Estimates from a network trained on simulations for possibly hypothetical materials

- TiAl₂Ni₈Ge₈Pd₆Pt₂ (space group P1), (010) surface plane: ML-r²SCAN CH₃ adsorption energy (r2SCAN) 0.34 eV
- Ga₁₂Al₄AsP₁₅ (space group R3m), O dopant on a P site (OP): ML-HSE06 (remark: further charges may be stable) (−/0) thermodynamic transition level above the valence band edge 1.49 eV
- Ge32H30Te2 (space group P-1): ML-r2SCAN+rVV10 valence-band hole effective mass 0.91 mₑ
- amorphous Ta0.8Si0.2O1.46N0.63 on 4H-SiC: ML-r2SCAN with hybrid band edges (remark: a learned potential made the glass; this method failed a lab check) electron injection barrier -0.02 eV
- BaSc₅Se₈ (barium scandium selenide) (space group I-4): ML-r2SCAN+rVV10 heat of formation -1.97 eV per atom
- BeSe (beryllium selenide) (space group P6₃mc), temperature: 300: ML-r2SCAN+rVV10 average lattice thermal conductivity κL at 300 K without isotope scattering (Boltzmann transport equation, r2SCAN) 149 W/(m·K)
- 85Ta₂O₅–15La₂O₃ glass (mol%): ML-r²SCAN (remark: a learned potential made the glass) formation energy per atom -2.96 eV per atom
- SrHfO₃/BaTiO₃ heterojunction on PbHfO₃(001): an ML model of a dielectric-dependent hybrid+SOC (remark: this method failed a lab check) conduction band discontinuity ΔEc (positive if higher in the second layer) -2.50 eV
- Ge/Ge₀.₂₈₁₂₅B₀.₇₁₈₇₅ heterojunction on Si₀.₇₅Ge₀.₂₅(001): ML-HSE06+SOC (remark: this method failed a lab check) valence band discontinuity ΔEv (positive if higher in the first layer) 0.70 eV
- TiPt₃ intermetallic (space group Pmmn): ML-r2SCAN+rVV10 heat of formation -0.90 eV per atom
- CaNi₂ZrAs (calcium nickel zirconium arsenide) (space group I4mm): ML-r²SCAN resistivity ρ at 300 K 40.4 micro-ohm cm
- ErWC₂ (erbium tungsten carbide) (space group Pnma): ML-r²SCAN shear modulus 131 GPa